Calculated results with some random noise added

Task: estimate the approximate HSE06 result for a nearest-neighbor pair of substitutional Nb on the Hf sublattice and C substituting for O in monoclinic HfO2.
Answer: complex binding energy, C_O(-2) + Nb_Hf(0) → C_O–Nb_Hf(-2) 0.03 eV

Q: What does approximate HSE06 give for a nearest-neighbor pair of a vacant Si site and a F atom occupying a C site in 4H-SiC (remark: v_Si can rearrange into a lower defect)?
A: The binding energy for F_C(+1) + v_Si(-2) → F_C–v_Si(-1) is 4.8 eV.

Task: estimate the approximate HSE06 result for a complex of manganese in place of one gallium atom and a vacancy on the gallium site in wurtzite GaN.
Answer: thermodynamic charge transition level (+1/0) from the valence band 0.75 eV

Q: What does approximate HSE06 give for a nearest-neighbor pair of Ca on the Zr site and C substituting for O in monoclinic ZrO2 (space group P21/c)?
A: The charge-conserving binding energy for C_O(-2) + Ca_Zr(-2) → C_O–Ca_Zr(-4) is -1.32 eV.